{"compound": "amorphous iron-antimony-selenium (58 at.% Fe, 17 at.% Sb and 25 at.% Se)", "method": "ML-r2SCAN+rVV10", "remark": "a learned potential made the glass", "formation energy [eV/atom]": -0.02}
{"compound": "Ag(110)/monolayer ZrSe₂", "method": "ML-r2SCAN+rVV10", "unrelaxed work of separation [J/m²]": 0.89}
{"compound": "orthorhombic Cs₂Zn₂BeO₄", "space_group": "Ibam, no. 72", "method": "ML-r²SCAN", "predicted band gap [eV]": 3.29}
{"compound": "BaSe(100) (Fm-3m) on an InP(110) (F-43m) substrate", "method": "ML-r2SCAN+rVV10 with HSE06 band edges", "valence offset (film less substrate) [eV]": -0.53}